BaCd(CO3)2 (P321), O interstitial (O_i)
functional: ML-HSE
remark: further charges may be stable
trap level Et − Ev (1-/0): 2.17 eV

barium copper arsenide BaCuAs (I4_1md), S substitutional on As (S_As)
functional: ML-r2SCAN with HSE06 band edges
remark: further charges may be stable
trap level Et − Ev (1-/0): 0.78 eV

Ge8H12Br2S4 (P2_1/c), H monovacancy (V_H)
functional: ML-DD-RSH-CAM
remark: further charges may be stable
trap level Et − Ev (1-/0): 2.58 eV

KSrB5O9 (P21/c), Sr vacancy
functional: ML-r2SCAN with HSE06 band edges
remark: further charges may be stable
trap level Et − Ev (1-/0): 1.60 eV

tin(II) monofluorophosphate (SnPO3F) (P2_1/c), Sb substitutional on Sn (Sb_Sn)
functional: ML-HSE
remark: further charges may be stable
trap level Et − Ev (1-/0): 3.16 eV

Hf3V4As2O21 (P1), Mn substitutional on Hf (Mn_Hf)
functional: ML-r2SCAN with HSE06 band edges
remark: further charges may be stable
trap level Et − Ev (1-/0): 2.29 eV

ordered ZnTe0.75S0.25 (Pmc2_1), S monovacancy (V_S)
functional: ML-r2SCAN with HSE06 band edges
remark: further charges may be stable
trap level Et − Ev (1-/0): 1.57 eV

tin(IV) iodate (Sn(IO3)4) (P-1), H substitutional on O (H_O)
functional: ML-r2SCAN+rVV10 with HSE06 band edges
remark: further charges may be stable
trap level Et − Ev (1-/0): 2.69 eV

cuprous aluminate (CuAlO2) (R-3m), H interstitial defect (H_i)
functional: ML-DD-RSH-CAM
remark: further charges may be stable
trap level Et − Ev (1-/0): 3.00 eV

ordered Ga0.75Sc0.25N (Cm), N-on-Ga antisite (N_Ga)
functional: ML-HSE
remark: further charges may be stable
trap level Et − Ev (1-/0): 2.42 eV

LiCaZr3SbS9 (Pbcm), Li-on-Ca antisite (Li_Ca)
functional: ML-r2SCAN+rVV10 with HSE06 band edges
remark: further charges may be stable
trap level Et − Ev (1-/0): 0.18 eV

NaPtB5O9 (P2_1/c), B monovacancy (V_B)
functional: ML-r2SCAN with HSE06 band edges
remark: further charges may be stable
trap level Et − Ev (1-/0): 1.42 eV

C16H12N2O2 (P-1), C monovacancy (V_C)
functional: ML-r2SCAN+rVV10 with HSE06 band edges
remark: further charges may be stable
trap level Et − Ev (1-/0): 3.00 eV

BaAg2SnSeS3 (P1), N substitutional on Se (N_Se)
functional: ML-HSE
remark: further charges may be stable
trap level Et − Ev (1-/0): 0.01 eV

copper magnesium tin telluride Cu2MgSnTe4 (I-42m), Li substitutional on Mg (Li_Mg)
functional: ML-HSE
remark: further charges may be stable
trap level Et − Ev (1-/0): 0.04 eV

tin hafnium oxide SnHfO4 (I4_1md), La substitutional on Sn (La_Sn)
functional: ML-r2SCAN with HSE06 band edges
remark: further charges may be stable
trap level Et − Ev (1-/0): 0.77 eV